ML estimates:

| compound | method | mass per unit volume [g/cc] |
|---|---|---|
| amorphous La48Sb27Ti25 oxide | an ML model of a learned potential | 5.33 |
| amorphous 72.6SiO2-19Ta2O5-8.3TiO2 (mol%) | an ML model of a learned potential | 3.77 |
| a-Si0.91La0.09O1.374N0.387 | an ML model of a learned potential | 2.85 |
| amorphous Ge22Si15Se63 | an ML model of a learned potential | 3.75 |
| a-As20Ga14Ge5Se54S7 | an ML model of a learned potential | 4.27 |
| amorphous As68Ta16La16 oxide | an ML model of a learned potential | 4.73 |
| amorphous 86SiO2-14MgO (mol%) | an ML model of a learned potential | 2.26 |
| a-Ge35Si9Se56 | an ML model of a learned potential | 4.26 |
| amorphous La67As24Mg9 oxide | an ML model of a learned potential | 5.49 |
| amorphous 66Y2O3-34Sc2O3 (mol%) | an ML model of a learned potential | 4.57 |
| amorphous 56.1SrO-38.1SiO2-5.8Al2O3 (mol%) | an ML model of a learned potential | 3.68 |
| a-Si0.83Mg0.17O1.4N0.287 | an ML model of a learned potential | 2.48 |
| a-Si30S70 | an ML model of a learned potential | 1.79 |
| amorphous Si75Y13Ta12 oxide | an ML model of a learned potential | 3.16 |
| amorphous 68.1GeO2-23.8SrO-8.1Y2O3 (mol%) | an ML model of a learned potential | 4.07 |
| amorphous Se49La37Mg14 oxynitride with 34% N | an ML model of a learned potential | 4.95 |